These calculated values have been blurred a little, so none is exact

{"formula": "diamond cubic Si", "sg": "Fd-3m", "case": "As on Si's site next to interstitial Si", "xc": "approximate HSE06", "binding energy of the complex for (As_Si–Siᵢ)• formed from As_Si• + Siᵢ× (positive = bound) [eV]": 0.48}
{"formula": "cubic diamond (C)", "case": "Sn–vacancy pair (SnC–VC)", "xc": "approximate HSE06", "(+1/0) level's depth below the conduction band minimum [eV]": 4.77}
{"formula": "zircon-type ZrSiO₄", "case": "Na interstitial migration, 1+ charge state", "xc": "approximate r2SCAN", "E_mig along [0 0 1] [eV]": 0.12}
{"formula": "monoclinic HfO2", "sg": "P21/c", "case": "In on Hf's site next to Sr on Hf's site", "xc": "approximate HSE06", "remark": "the host may rearrange around In_Hf–Sr_Hf(-1)", "(-1/-3) level relative to the valence band maximum [eV]": 2.18}
{"formula": "wurtzite ZnO", "case": "Mo interstitial migration, 4+ charge state, unpaired electrons: 2", "xc": "approximate r2SCAN", "remark": "In r2SCAN a form with the displaced host atom further from the guest, or the host further rearranged, lies up to 0.8 eV below the lowest compact form", "migration energy barrier Em parallel to the (0 0 1) plane [eV]": 0.85}
{"formula": "Ge-I", "case": "Sn–vacancy pair (SnGe–VGe)", "xc": "approximate HSE06", "binding energy of the complex for neutral defects (positive = bound) [eV]": 0.38}
{"formula": "wurtzite GaN", "sg": "P6₃mc", "case": "Ca-Cd pair (CaGa–CdGa)", "xc": "approximate HSE06", "binding energy of the complex for (Ca_Ga–Cd_Ga)• formed from Ca_Ga• + Cd_Ga× (positive = bound) [eV]": -0.08}
{"formula": "alpha-quartz SiO2", "sg": "P3221", "case": "As on Si's site next to P on Si's site", "xc": "approximate HSE06", "binding energy of the complex for (As_Si–P_Si)•• formed from As_Si• + P_Si• (positive = bound) [eV]": -1.1}